Surrogate-model predictions

When a single Fe atom replacing Hf and the Re_Hf substitutional defect on neighbouring sites in m-HfO2 is calculated with ML-predicted HSE06, the binding energy of the +3 complex is 0.07 eV. We ran surrogate HSE06 on one Ti atom in place of a host Al atom adjacent to one Nb atom in place of a host Al atom in α-Al2O3 (R-3c) (remark: shallow levels aren't counted) and found that its energy of the +2/+1 transition below the conduction band bottom is 4.61 eV. When substitutional Sn on the Zr site immediately neighbouring Sc on the Zr sublattice in monoclinic ZrO2 is calculated with ML-predicted HSE06 (remark: shallow levels aren't counted), the energy of the -1/-3 transition above the valence band top is 4.33 eV. When Li on C's site next to interstitial Cu in 4H-SiC (P63mc) is calculated with estimated HSE06, the stabilization energy of the pair in Li_C(+1) + Cu_i(+1) → Li_C–Cu_i(+2) is 0.81 eV.